Rough figures, taken from calculations and perturbed at random

We ran approximate DFT-HSE06 on Mg$_{Hf}$-Ti$_{Hf}$ in monoclinic hafnium oxide (space group P2$_{1}$/c) and found that its binding energy of the complex for Mg$_{Hf}$′′ + Ti$_{Hf}$′ ⇌ (Mg$_{Hf}$-Ti$_{Hf}$)′′′ (positive if bound) is -0.4 eV.

We ran approximate DFT-r2SCAN on interstitial indium diffusion in monoclinic zirconia (+3 charge state) and found that its migration barrier in the (-1 0 2) plane is 1.25 eV.

When Mg$_{Al}$-N$_{O}$ in theta-alumina is calculated with approximate DFT-HSE06 (remark: Mg_Al–N_O(+3) has rearranged away from the named sites; the host may rearrange around Mg_Al–N_O(+3)), the (+3/+2) thermodynamic transition level below the conduction band edge is 5.57 eV.

When O on N's site next to a vacancy of Ga in wurtzite GaN (space group P63mc) is calculated with approximate DFT-HSE06, the binding energy of the complex for neutral pair from neutral constituents (positive if bound) is 4.07 eV.